# Learned estimates of DFT results (not calculations)

LaOF (#166), point defect N_O | ML-HSE06 hybrid DFT (remark: further charges may be stable) | (0/−) acceptor level above the valence band 2.22 eV
SrPt4Si4 (strontium platinum silicide) (#87), (110) slab | ML-r2SCAN meta-GGA | surface energy γ 1.10 J/m2
C2/m Lu2Si2O7(010) on Fd-3m MgSc2S4(110) | ML-r²SCAN+rVV10 with HSE06 band edges | valence band offset (Lu2Si2O7 relative to MgSc2S4) -1.41 eV
Sr2BiGeSe5 (#36) | ML-r²SCAN+rVV10 | estimated electronic band gap 0.00 eV